Compound & Space group & System & Theory & Remark & Result \\
\hline
tetragonal Ni$_{3}$P(110)/orthorhombic RuGa$_{2}$(111) interface & - & - & ML-r2SCAN+rVV10 with HSE06 band edges & this method failed a lab check & E$_{c}$ − E$_{F}$ at the interface 0.90 eV \\
CsSrI$_{3}$ & P6$_{3}$/mmc & - & ML-r2SCAN+rVV10 & - & predicted band-gap energy 4.16 eV \\
Ca$_{2}$Nb$_{4}$H$_{13}$ & F$\bar{4}$3m & (1 1 0)-oriented surface & ML-r2SCAN & - & WF 3.20 eV \\
BaSiF$_{6}$ & R$\bar{3}$m & B substituting for Si ($\mathrm{B_{Si}}$) & ML-DD-RSH-CAM & further charges may be stable & acceptor ionization energy (0/-1) 4.17 eV \\
ML MoSSe (Se side down) in contact with Fe(100) & - & - & ML-r2SCAN+rVV10 with HSE06 band edges & this method failed a lab check & E$_{c}$ − E$_{F}$ at the interface 0.63 eV \\
orthorhombic GdAlO$_{3}$(110) on cubic Rb$_{2}$Te(110) & - & - & ML-r2SCAN+rVV10 with HSE06 band edges & 4f levels left out & barrier height for holes going from GdAlO$_{3}$ to Rb$_{2}$Te -2.39 eV \\
Na$_{2}$CuSn & Fm$\bar{3}$m & (1 1 0)-oriented surface & ML-r2SCAN & - & WF 3.01 eV \\
amorphous Hf–Si–Al–O (23.2 at.% Hf, 5.8 at.% Si, 5.1 at.% Al and 65.8 at.% O) & - & - & ML-r2SCAN+rVV10 & a learned potential made the glass & density (d) 7.48 g/cc \\
orthorhombic HfSi$_{2}$(010) grown on β-MoTe$_{2}$(001) & - & - & ML-r2SCAN+rVV10 & this method failed a lab check & work per unit area to separate the interface into two free surfaces 1.36 J m-2 \\
HgBeTe2 & Pna21 & Al on Be's site & ML-DD-RSH-CAM & further charges may be stable & trap level E$_{t}$ − E$_{v}$ (+1/0) 1.97 eV \\
amorphous Si–Al–O–N (35.7 at.% Si, 1.9 at.% Al, 38.7 at.% O and 23.7 at.% N) & - & - & ML-r2SCAN & a learned potential made the glass & predicted gap with tail states 3.72 eV \\
PuV$_{7}$Br$_{15}$Cl$_{2}$ & P$\bar{3}$m1 & (01$\bar{1}$3)-oriented surface, from the bulk band edges & ML-HSE06 & - & E$_{vac}$ − E$_{VBM}$ 6.07 eV \\
cubic HfO$_{2}$(110) on zircon-type ZrSiO$_{4}$(100) & - & - & ML-r2SCAN+rVV10 with HSE06 band edges & - & barrier height for holes going from HfO$_{2}$ to ZrSiO$_{4}$ 0.97 eV \\
Y$_{2}$O$_{2}$S & P$\bar{3}$m1 & (10$\bar{1}$0)-oriented surface, from the bulk band edges & ML-HSE06 & - & E$_{vac}$ − E$_{VBM}$ 6.71 eV \\
BaO(110)/Fe(110) interface & - & - & ML-r2SCAN+rVV10 with HSE06 band edges & - & E$_{c}$ − E$_{F}$ at the interface 0.14 eV \\
Au$_{2}$Ir$_{3}$Si$_{5}$ & Ibam & Ir_Si + Si_Ir antisite pair, charge: 0 & ML-r2SCAN & - & E$_{f}$ (close antisite pair) 2.07 eV \\
MgHfWO$_{6}$ & P4$_{2}$nm & (1 1 0)-oriented surface & ML-r2SCAN & - & surface energy σ 1.02 J m-2 \\
Ga$_{3}$Sn gate on amorphous Al$_{2}$O$_{3}$ & - & - & ML-r2SCAN & a learned potential made the glass & unrelaxed W$_{ad}$ 0.56 J m-2 \\
Ba2SiO4 & Pnma & (001) surface & ML-r2SCAN+rVV10 & - & E$_{vac}$ − E$_{VBM}$ 4.19 eV \\
Rb$_{2}$GeAs$_{4}$O$_{12}$ & I$\bar{4}$ & T/K = 300 & ML-r2SCAN & - & isotopically pure κ$_{ph}$ 0.84 W m-1 K-1 \\
monolayer MoTe2 on RuAl(110) & - & - & ML-r2SCAN+rVV10 & - & work per unit area to rigidly separate the interface 1.53 J m-2 \\
amorphous FeNbBP (atomic ratio Fe:Nb:B:P = 66:5:19:10) & - & - & ML-r2SCAN & a learned potential made the glass; the modulus is about 15% above a fully relaxed glass's & Young's modulus 173 GPa \\
antifluorite Na$_{2}$O(111) on tetragonal Bi$_{2}$O$_{2}$Se(103) & - & - & ML-r2SCAN+rVV10 with HSE06 band edges & - & barrier height for holes going from Na$_{2}$O to Bi$_{2}$O$_{2}$Se -0.47 eV \\
In$_{0.4375}$Ga$_{0.5625}$As$_{0.375}$Sb$_{0.625}$/In$_{0.3125}$Al$_{0.6875}$As$_{0.75}$Sb$_{0.25}$ grown on InP(001) & - & - & ML-HSE06 with spin–orbit coupling & this method failed a lab check & barrier height for holes going from In$_{0.4375}$Ga$_{0.5625}$As$_{0.375}$Sb$_{0.625}$ to In$_{0.3125}$Al$_{0.6875}$As$_{0.75}$Sb$_{0.25}$ 0.72 eV \\